Estimates, from a fitted model

Columns: ML-estimated highest optical mode frequency [cm-1]; ML-estimated thermal conductivity [W/m·K]; ML-estimated Debye temperature [kelvin]
RbIF4: 533, 0.69, 162
NaFe(SO4)2: 1265, 3.56, 436
Ni0.95Co0.05: 299, 126, 470
FeSn(BTe3)2: 643, 1.56, 182
CaIr0.87Rh0.13O3: 678, 3.55, 396
Fe(ClO3)3: 1169, 2.47, 266
Cs2NaBe(SN)6: 1540, 1.14, 197
Mg2V1.95P0.05O7: 1015, 2.85, 521
GaSeCl: 368, 1.96, 188
NbOBr3: 764, 0.88, 154
H0.05CdP1.8Ge0.2 [I4122]: 625, 2.21, 285
AgBr0.99Cl0.01 [#138]: 94.7, 0.83, 147